Mn₄O₇F (space group #4) was studied in ML-r²SCAN+U, where its elastic modulus c44 equals 97.6 GPa.
SrWF6 (space group R-3) was studied in ML-r²SCAN+U, where its specific isochoric heat capacity cv at T = 298 K equals 0.447 J/g·K.
PdPt4Cr3 (space group I4/mmm) was studied in ML-DFT (r2SCAN), where its longitudinal acoustic velocity equals 4.71 km/s.
Within ML-DFT (r2SCAN), PdPt₄S₅ (space group #131) is found to have a sub-gap reflectivity R of 0.324.